Calculated results with some random noise added

formula & symmetry & case & method & remark & result \\
\hline
hafnon, HfSiO4 & - & nearest-neighbor pair of a Si_Hf substitution and Al substituting for Si & approximate HSE06 & Al_Si–Si_Hf can rearrange into a lower defect & binding energy of the neutral pair 1.31 eV \\
4H-SiC & - & F on C's site next to interstitial O & approximate HSE06 & - & binding energy with the Fermi level at mid-gap 5.2 eV \\
orthorhombic Si2N2O & - & boron replacing a silicon atom next to a vacant oxygen site & approximate HSE06 & - & neutral complex dissociation energy 2.79 eV \\
monoclinic HfO2 & - & nearest-neighbour configuration of one S atom in place of a host O atom and In substituting for Hf & approximate HSE06 & a level of In_Hf–S_O may be missing & ε(+1/-1) measured down from the conduction band edge 3.66 eV \\
Y2O3 & Ia-3 & migration of interstitial Zn, bixbyite, charge +2 & approximate r2SCAN & - & hopping barrier for long-range diffusion (in all three dimensions) 0.53 eV \\
silicon & - & B on the Si sublattice in the first coordination shell of Cr at an interstitial site & approximate HSE06 & - & ε(+1/0) measured down from the conduction band edge 1.34 eV \\
rhombohedral perovskite LaAlO3 & - & first-neighbour pair formed by the V_Al defect and N on the O sublattice & approximate HSE06 & - & transition level above valence band (-3/-4) 2.59 eV \\
zinc-blende GaAs & - & Mg substituting for Ga next to S replacing an As atom & approximate HSE06 & - & pair binding energy for a Fermi level at the valence band's top 0.52 eV \\
wurtzite AlN & - & O on N's site next to Sc on Al's site & approximate HSE06 & - & complex binding energy with E_F at the conduction band's bottom 0.38 eV \\
rutile GeO2 & - & Zr interstitial in charge state +4 & approximate r2SCAN & In r2SCAN a form with the displaced host atom further from the guest, or the host further rearranged, lies up to 0.6 eV below the lowest compact form & hopping barrier for long-range diffusion (in all three dimensions) 1.74 eV \\
InP & F-43m & interstitial antimony diffusion, zinc-blende, charge +3 & approximate r2SCAN & - & migration barrier (in all three dimensions) 1.22 eV \\
zinc-blende GaSb & - & single Te atom replacing Sb paired with the Te_Sb substitutional defect at nearest-neighbour distance & approximate HSE06 & - & pair binding energy for a Fermi level at the valence band's top -0.33 eV \\
wurtzite BeO & - & vacant Be site directly beside the V_O defect & approximate HSE06 & v_Be–v_O(-4) is lower with its parts further apart; v_Be–v_O(-4) may not be converged & transition level above valence band (-2/-4) 9.28 eV \\
monoclinic ZrO2 & - & Ge_Zr-Nb_Zr complex & approximate HSE06 & - & equilibrium binding energy at the host's own trapped hole's level 0.08 eV \\
cuprite Cu2O & - & Cl on O's site next to Mg on Cu's site & approximate HSE06 & Cl_O–Mg_Cu can rearrange into a lower defect & transition level above valence band (+2/+1) 0.82 eV \\
bixbyite Sc2O3 & - & F substituting for O in the first coordination shell of F substituting for O & approximate HSE06 & - & fixed-charge binding energy (q = -1) 0.62 eV \\
Hf0.5Zr0.5O2 in hafnia's polar orthorhombic form, with Hf and Zr in alternate (001) planes & - & first-neighbour pair formed by the Ta_Hf substitutional defect and substitutional La on the Zr site & approximate HSE06 & - & neutral binding energy 4.06 eV \\
theta-Al2O3 & C2/m & nearest-neighbour configuration of the Al monovacancy and a single O vacancy & approximate HSE06 & - & E_C − ε(-1/-2) 1.45 eV \\
Ag & - & diffusing F interstitials, fcc & approximate r2SCAN & - & migration barrier (in all three dimensions) 0.66 eV \\
SnO & - & interstitial Si atoms, q = 0, tetragonal & approximate r2SCAN & In r2SCAN a form with the displaced host atom further from the guest, or the host further rearranged, lies up to 0.2 eV below the lowest compact form; In r2SCAN, at the lowest form, the triplet lies only +0.07 eV from the closed shell before it relaxes, and no path was calculated in it & kinetic barrier to long-range diffusion (within the (0 0 1) plane) 1.71 eV \\
zinc-blende GaP & - & S_P substitution paired with a vacant Ga site & approximate HSE06 & v_Ga can rearrange into a lower defect & binding energy, neutral complex from neutral partners 2.9 eV \\
C & Fd-3m & interstitial indium diffusion, diamond-cubic, charge +1 & approximate r2SCAN & In r2SCAN a form with the displaced host atom further from the guest, or the host further rearranged, lies up to 0.6 eV below the lowest compact form; At the highest saddle the closed shell isn't the lowest electronic state; If the spin changes on the way, to 2 unpaired electrons, the barrier in r2SCAN could be as low as 4.68 eV; If the spin changes on the way, to 2 unpaired electrons, the barrier in HSE06 could be as low as 4.81 eV & long-range migration barrier (in all three dimensions) 4.99 eV \\
rutile SnO2 & - & Ta_Sn substitutional defect with a vacancy left by a missing O atom as its nearest neighbour & approximate HSE06 & - & ε(+3/+1) − E_V 2.41 eV \\
β-Si3N4 & P63/m & nearest-neighbor pair of a Si atom occupying a N site and P replacing a Si atom & approximate HSE06 & P_Si–Si_N(+2) can rearrange into a lower defect; the host may rearrange around P_Si–Si_N(+2); P_Si–Si_N can rearrange into a lower defect & energy lowering upon pairing, P_Si(+1) + Si_N(+1) → P_Si–Si_N(+2) 0.38 eV \\